Estimated by a model fitted to DFT

compound	theory	work of separation [J/m²]
Li3TaO4(001)/BaHCl(001)	estimated r2SCAN+rVV10	0.53